Surrogate-model predictions for materials that may not exist

We ran ML-r2SCAN+rVV10 on In2Pd2O7 [P21/c] and found that its shear modulus is 83 GPa. When Nb3CrMo3Pd22 [P3m1] is calculated with ML-DFT (r2SCAN), the shear modulus is 81 GPa. We ran ML-DFT (r2SCAN) on La3ScAl8 [R3m] and found that its shear modulus is 50 GPa. We ran ML-DFT (r2SCAN) on GaAlF6 [P312] and found that its shear modulus is 67 GPa.